According to ML-r2SCAN, Ag2S2Sr (space group P-3m1, no. 164) has a Debye temp. (from avg. phonon frequency) of 255 K.
According to ML-r2SCAN+rVV10, IrMnNi2Sb2Se3 (space group P4/mmm, no. 123) has a Debye temp. (from avg. phonon frequency) of 287 K.
At the ML-r2SCAN level, Cu8La3SrY4 (space group P2_1/c, no. 14) shows a Debye temp. (from avg. phonon frequency) of 205 K.
At the ML-r2SCAN+U level, CaF6Zr (space group P-1, no. 2) shows a Debye temp. (from avg. phonon frequency) of 496 K.
According to ML-r2SCAN+U, RbMnGaF6 (space group P312) has a Debye temp. (from avg. phonon frequency) of 478 K.
At the ML-r2SCAN+U level, CuK2O4Pd (space group P2/m, no. 10) shows a Debye temp. (from avg. phonon frequency) of 591 K.
At the ML-r2SCAN level, V9SnGe2Ir3 (space group I4mm) shows a Debye temp. (from avg. phonon frequency) of 397 K.
According to ML-r2SCAN, F10RaZr2 (space group C2/c, no. 15) has a Debye temp. (from avg. phonon frequency) of 513 K.
At the ML-r2SCAN level, FLaS (space group P-6m2, no. 187) shows a Debye temp. (from avg. phonon frequency) of 389 K.
At the ML-r2SCAN+U level, CrGdO3 (space group R-3c, no. 167) shows a Debye temp. (from avg. phonon frequency) of 672 K.
At the ML-r2SCAN level, Ag2MgS4Ti (space group I222, no. 23) shows a Debye temp. (from avg. phonon frequency) of 371 K.
At the ML-r2SCAN+rVV10 level, Al2BeSe4 (space group Fd-3m, no. 227) shows a Debye temp. (from avg. phonon frequency) of 439 K.
At the ML-r2SCAN+rVV10 level, CdSSbP (space group I212121) shows a Debye temp. (from avg. phonon frequency) of 338 K.
At the ML-r2SCAN level, AlO8RbSi3 (space group P-1, no. 2) shows a Debye temp. (from avg. phonon frequency) of 969 K.
According to ML-r2SCAN, Ga3ScO6 (space group P-1) has a Debye temp. (from avg. phonon frequency) of 743 K.
According to ML-r2SCAN+rVV10, CdGePSb (space group I2_12_12_1, no. 24) has a Debye temp. (from avg. phonon frequency) of 324 K.
At the ML-r2SCAN level, Cd4MnSe5 (space group R3m) shows a Debye temp. (from avg. phonon frequency) of 243 K.
According to ML-r2SCAN, Ag2BaTe2 (space group P-3m1, no. 164) has a Debye temp. (from avg. phonon frequency) of 153 K.
According to ML-r2SCAN+U, CaCrO3 (space group Pnma) has a Debye temp. (from avg. phonon frequency) of 697 K.
At the ML-r2SCAN level, AuInSe2 (space group R-3m, no. 166) shows a Debye temp. (from avg. phonon frequency) of 229 K.
According to ML-r2SCAN, FO4SeTl (space group C2/c, no. 15) has a Debye temp. (from avg. phonon frequency) of 672 K.
At the ML-r2SCAN+U level, Al6HfO18Sr7 (space group R-3, no. 148) shows a Debye temp. (from avg. phonon frequency) of 706 K.
According to ML-r2SCAN+U, Ba7CaNb4V4O24 (space group Cm) has a Debye temp. (from avg. phonon frequency) of 604 K.
At the ML-r2SCAN level, CaNa3O6Pb2 (space group Pc, no. 7) shows a Debye temp. (from avg. phonon frequency) of 476 K.